Estimates from a network trained on simulations.

According to ML-HSE06, Ba6Sr9Ga5As15 (P1) has a predicted electronic band gap of 1.38 eV.
At the ML-HSE06 with spin-orbit coupling where it matters, averaged at 300 K, over all directions level, rhombohedral Li3Te3Y (R-3) shows an average hole effective mass (HSE06) of 0.51 mₑ.